Surrogate-model predictions

According to ML-estimated HSE06, the nearest-neighbour configuration of Zn on the Zr sublattice and one Ca atom in place of a host Zr atom in monoclinic ZrO2 (P21/c) has a complex binding energy, Ca_Zr(0) + Zn_Zr(-2) → Ca_Zr–Zn_Zr(-2) of 1.14 eV.